Output of a DFT surrogate for known or invented materials (not first-principles results).

[ML-r²SCAN] orthorhombic Ca6Zn5Si (calcium zinc silicide) (Cmmm, No. 65), (010) face: surface energy = 0.70 J/m2
[ML-r²SCAN] amorphous SiO2/HfO2 with an oxide layer of 75% Ag and 25% Zr (remark: a learned potential made the glass; this method failed a lab check; the HfO2 is largely crystalline): threshold shift = -0.843 V
[ML-r²SCAN] interface between crystalline W3YC4 and amorphous Al2O3, with 2 interfacial O atoms per nm² (remark: a learned potential made the glass): unrelaxed work of separation = 2.64 J/m²
[ML-HSE] Ba3(PO4)2 (R-3m), Ba vacancy (remark: further charges may be stable): transition level above valence band (0/-1) = 0.72 eV
[ML-r²SCAN] hexagonal cobalt metal (Co) (P63/mmc, No. 194), dilute Ta impurity: heat of solution from its element = -0.21 eV
[ML-r2SCAN+rVV10] LaBi3Te6 (P21/m): mean electron mass = 0.57 m_e
[ML-r2SCAN+rVV10] trigonal La3Mg2Cu2Sb4 (lanthanum magnesium copper antimonide) (P-3m1, No. 164) (remark: without LO-TO splitting): top optical phonon = 244 cm-1
[ML-r2SCAN+rVV10 with HSE06 band edges] P63/m Si3N4(11-20) on P-6m2 GaSe(0001): valence offset (film less substrate) = -1.40 eV
[ML-r²SCAN] tetragonal Zr2RhGa2 intermetallic (P4/mbm, No. 127): plasma frequency = 2.95 eV
[ML-r²SCAN] orthorhombic LaCu5Au7 intermetallic (Imm2, No. 44): bulk modulus = 133 GPa
[ML-r2SCAN with HSE06 band edges] monoclinic Cu2MgSiTeSe3 (Cm, No. 8), I atom occupying a Te lattice site (ITe), in the growth regime where the defect forms most readily (remark: further charges may be stable): formation energy with Fermi level in mid gap = 1.37 eV
[ML-r²SCAN] largely disordered BeZr on amorphous Al2O3 with 4.5 O/nm² between them (remark: a learned potential made the glass): unrelaxed work of separation = 3.04 J/m²